| Formula | Space group | Method | Result |
|---|---|---|---|
| rhombohedral sodium yttrium neptunium sulfide (Na4Y3NpS8) | R-3m | ML-r2SCAN+rVV10 | hole effective mass mp* 3.04 mₑ |
| monoclinic Ga2SrGeSiO8 | C2/c | ML-r2SCAN meta-GGA | hole effective mass mp* 7.5 mₑ |
| LaSbS3 | C2/m | ML-r2SCAN+rVV10 | hole effective mass mp* 0.91 mₑ |
| triclinic C9H12ClN3O4 | P-1 | ML-r2SCAN+rVV10 | hole effective mass mp* 8.6 mₑ |
| CuMnV4O12 | C2 | ML-r2SCAN+U | hole effective mass mp* 11.2 mₑ |
| orthorhombic C7H8BrNOZn | P212121 | ML-r2SCAN+rVV10 | hole effective mass mp* 5.9 mₑ |
| orthorhombic BCrSe3 | Pnma | ML-r2SCAN meta-GGA | hole effective mass mp* 1.15 mₑ |
| triclinic C14H32N2O8As2 | P-1 | ML-r2SCAN+rVV10 | hole effective mass mp* 12.6 mₑ |
| orthorhombic C6H8MnN2O4S | Cmcm | ML-r2SCAN+rVV10 | hole effective mass mp* 11.6 mₑ |
| tetragonal Rb2GeF8 | I4/mmm | ML-r2SCAN meta-GGA | hole effective mass mp* 11.7 mₑ |
| orthorhombic SmSbTe | Pnma | ML-r2SCAN+rVV10 | hole effective mass mp* 0.36 mₑ |
| monoclinic In7Ca6As10P | C2/c | ML-r2SCAN+rVV10 | hole effective mass mp* 0.38 mₑ |
| triclinic Cd3Zn2Be2Se6S | P-1 | ML-HSE06 with spin-orbit coupling where it matters, averaged at 300 K, over all directions | avg. mh* at the HSE06 level 0.75 mₑ |
| monoclinic C10H14RuO12 | C2/c | ML-r2SCAN+U+rVV10 | hole effective mass mp* 10.2 mₑ |
| tetragonal barium cobalt bromide (BaCoBr4) | I41/amd | ML-r2SCAN+U+rVV10 | hole effective mass mp* 6.4 mₑ |
| K4Y2Ga2Br3Cl9 | C2/c | ML-r2SCAN+rVV10 | hole effective mass mp* 2.59 mₑ |
| rhombohedral CaMg3C4O12 | R32 | ML-r2SCAN meta-GGA | hole effective mass mp* 8.1 mₑ |
| rhombohedral calcium yttrium selenide (Ca2Y2Se5) | R-3m | ML-r2SCAN+rVV10 | hole effective mass mp* 0.81 mₑ |
| rhombohedral RaPb2C2O6F2 | R-3m | ML-r2SCAN+rVV10 | hole effective mass mp* 2.10 mₑ |
| Ag2Cr2SbS6 | C2/m | ML-r2SCAN meta-GGA | hole effective mass mp* 1.66 mₑ |
| monoclinic Ga2C4As2N2H16S7 | C2/c | ML-r2SCAN+rVV10 | hole effective mass mp* 6.6 mₑ |
| rhombohedral bismuth potassium fluoride (BiK3F6) | R-3c | ML-r2SCAN meta-GGA | hole effective mass mp* 10.4 mₑ |
| triclinic C19K15F3N2 | P-1 | ML-r2SCAN+rVV10 | hole effective mass mp* 7.8 mₑ |
| trigonal barium palladium vanadium sulfide (BaPdV2S8) | P-3 | ML-r2SCAN meta-GGA | hole effective mass mp* 1.26 mₑ |